Rough figures, taken from calculations and perturbed at random

- AlN (P63mc), H migration by the interstitial mechanism, wurtzite, charge -1: approximate r2SCAN E_m along [0 0 1] 1.86 eV
- wurtzite GaN (P63mc), Fe on Ga's site next to a vacancy of Ga: approximate HSE06 association energy (Fe_Ga^× + v_Ga′′′ -> (Fe_Ga–v_Ga)′′′, > 0 is attractive) 0.3 eV